Estimated by a model fitted to DFT

1. wurtzite aluminum nitride, C in an interstitial position next to a Sc-for-Al substitution: estimated HSE06 hybrid DFT (remark: shallow levels aren't counted) transition level above valence band (0/-1) 3.44 eV
2. 3C-silicon carbide [F-43m], Li in an interstitial position next to a H-for-C substitution: ML-estimated HSE06 hybrid DFT (remark: shallow levels aren't counted) transition level above valence band (+1/0) 0.57 eV
3. antiferrodistortive strontium titanate, H in an interstitial position next to a Zn-for-Ti substitution: surrogate HSE06 hybrid DFT (remark: shallow levels aren't counted) transition level above valence band (+1/-1) 0.73 eV
4. diamond cubic Si [Fd-3m], S on Si's site next to interstitial Cr: ML-predicted HSE06 hybrid DFT (remark: shallow levels aren't counted) transition level above valence band (+1/0) 0.97 eV
5. bixbyite indium oxide, H in an interstitial position next to a Ca-for-In substitution: estimated HSE06 hybrid DFT (remark: shallow levels aren't counted) transition level above valence band (+1/0) 0.33 eV
6. zinc blende gallium arsenide [F-43m], N in an interstitial position next to a Nb-for-Ga substitution: ML-HSE06 hybrid DFT (remark: shallow levels aren't counted) transition level above valence band (+1/0) 0.85 eV
7. zinc blende SiGe, O in an interstitial position next to Ni in an interstitial position, ordered alloy: ML-HSE06 hybrid DFT (remark: shallow levels aren't counted) transition level above valence band (+1/0) 0.05 eV
8. baddeleyite-type hafnium oxide, C in an interstitial position next to a Sn-for-Hf substitution: surrogate HSE06 hybrid DFT (remark: shallow levels aren't counted) transition level above valence band (+1/0) 3.05 eV
9. quartz (silica) [P3_221], Fe-for-Si substitution next to an Al-for-Si substitution: ML-predicted HSE06 hybrid DFT (remark: shallow levels aren't counted) transition level above valence band (0/-1) 2.04 eV
10. zinc-blende GaP [F-43m], Al on Ga's site next to interstitial Cu: ML-predicted HSE06 hybrid DFT (remark: shallow levels aren't counted) transition level above valence band (+1/-1) 1.9 eV
11. HZO (HfZrO4) [Pc], H in an interstitial position next to a Re-for-Hf substitution, ordered alloy: ML-HSE06 hybrid DFT (remark: shallow levels aren't counted) transition level above valence band (-4/-5) 5.53 eV
12. IGZO (InGaZnO4) [P2/m], Zn antisite on the Ga site next to an In antisite on the O site, ordered alloy: ML-HSE06 hybrid DFT (remark: shallow levels aren't counted) transition level above valence band (+4/+2) 1.39 eV
13. θ-Al2O3 [C2/m], Be on Al's site next to Si on Al's site: ML-predicted HSE06 hybrid DFT (remark: shallow levels aren't counted) transition level above valence band (0/-2) 6.54 eV
14. m-zirconia, In-for-Zr substitution next to a Ge-for-Zr substitution: surrogate HSE06 hybrid DFT (remark: shallow levels aren't counted) transition level above valence band (+2/+1) 0.26 eV
15. beta-gallium oxide [C2/m], H in an interstitial position next to a Si-for-O substitution: estimated HSE06 hybrid DFT (remark: shallow levels aren't counted) transition level above valence band (+1/-1) 2.94 eV
16. β-silicon nitride, Zr-for-Si substitution next to a Sr-for-Si substitution: ML-estimated HSE06 hybrid DFT (remark: shallow levels aren't counted) transition level above valence band (0/-1) 1.75 eV
17. hexagonal boron nitride, Cl in an interstitial position next to a Si-for-B substitution: ML-estimated HSE06 hybrid DFT (remark: shallow levels aren't counted) transition level above valence band (0/-2) 4.81 eV
18. hexagonal lanthanum oxide, Sn-for-La substitution next to a P-for-O substitution: surrogate HSE06 hybrid DFT (remark: shallow levels aren't counted) transition level above valence band (+6/+4) 1.92 eV
19. rhombohedral lanthanum aluminate [R-3c], Hf-for-La substitution next to a Ga-for-Al substitution: ML-predicted HSE06 hybrid DFT (remark: shallow levels aren't counted) transition level above valence band (+2/+1) 0.09 eV
20. cubic Sc2O3 [Ia-3], Ca on Sc's site next to Sr on Sc's site: ML-HSE06 hybrid DFT (remark: shallow levels aren't counted) transition level above valence band (0/-2) 1.13 eV
21. sinoite (disilicon dinitride oxide), Be-for-Si substitution next to a B-for-Si substitution: ML-HSE06 hybrid DFT (remark: shallow levels aren't counted) transition level above valence band (0/-1) 1.2 eV
22. rutile tin dioxide [P4_2/mnm], Sn self-interstitial next to a Sb-for-Sn substitution: ML-HSE06 hybrid DFT (remark: shallow levels aren't counted) transition level above valence band (+5/+3) 1.42 eV
23. wurtzite BeO [P63mc], Ga on O's site next to interstitial Li: ML-predicted HSE06 hybrid DFT (remark: shallow levels aren't counted) transition level above valence band (+6/+4) 0.45 eV
24. alpha-quartz germanium dioxide [P3_121], vacant Ge site next to a Mo-for-Ge substitution: ML-estimated HSE06 hybrid DFT (remark: shallow levels aren't counted) transition level above valence band (0/-1) 3.69 eV
25. diamond (carbon), Cl in an interstitial position next to substitutional Mg: surrogate HSE06 hybrid DFT (remark: shallow levels aren't counted) transition level above valence band (+1/0) 1.97 eV